In₂Ta₅Si₄ [Fmmm] | ML-r2SCAN | lattice vibrational free energy at 200 K: 16.8 meV atom⁻¹
Na₇ZnPSe₂O₁₃ [P-1] | ML-r2SCAN | lattice vibrational free energy at 200 K: 53.6 meV atom⁻¹
CaGa2Ir2O7 [R32] | ML-r2SCAN | lattice vibrational free energy at 200 K: 57.2 meV atom⁻¹
Th₃P₇ [P-42m] | ML-r2SCAN+rVV10 | lattice vibrational free energy at 200 K: 18.9 meV atom⁻¹
Cu(BF₄)₂ (cupric tetrafluoroborate) [Pca2₁] | ML-r2SCAN+U+rVV10 | lattice vibrational free energy at 200 K: 69.7 meV atom⁻¹
Ba₆CaZr(BO₃)₆ [P1] | ML-r2SCAN | lattice vibrational free energy at 200 K: 70.4 meV atom⁻¹
La2O3 [C2/m] | ML-r2SCAN | lattice vibrational free energy at 200 K: 29.1 meV atom⁻¹
Pt₂AgGa [Fm-3m] | ML-r2SCAN | lattice vibrational free energy at 200 K: -10.5 meV atom⁻¹
NiMnTeO₆ [Cc] | ML-r2SCAN | lattice vibrational free energy at 200 K: 69.5 meV atom⁻¹
Li2InBS4 [I-4] | ML-r2SCAN | lattice vibrational free energy at 200 K: 42.2 meV atom⁻¹
Pb₂MgWO₆ (lead magnesium tungstate) [Pa-3] | ML-r2SCAN | lattice vibrational free energy at 200 K: 39.8 meV atom⁻¹
BaIr₂Ag₉ [P6/mmm] | ML-r2SCAN | lattice vibrational free energy at 200 K: -18.1 meV atom⁻¹
K₄SnSiS₆ [P1] | ML-r2SCAN | lattice vibrational free energy at 200 K: 8.2 meV atom⁻¹
AgRu(SeO₄)₂ [C2/m] | ML-r2SCAN | lattice vibrational free energy at 200 K: 54.5 meV atom⁻¹
C₆H₈O₄ [P1] | ML-r2SCAN | lattice vibrational free energy at 200 K: 201.0 meV atom⁻¹
AlCoAs [P-62m] | ML-r2SCAN | lattice vibrational free energy at 200 K: 22.9 meV atom⁻¹